Surrogate-model predictions

Calculations on interstitial Na next to interstitial Si in alpha-quartz SiO2 (P3221) with surrogate hybrid DFT (HSE06) (remark: shallow levels aren't counted) yield a transition level above valence band (+3/+1) of 3.28 eV. Calculations on Cl on Se's site next to Sn on W's site in 2H-WSe2 (P63/mmc) with surrogate hybrid DFT (HSE06) yield a binding energy (positive if they attract) (Cl_Se(+1) + Sn_W(-2) → Cl_Se–Sn_W(-1)) of 1.35 eV.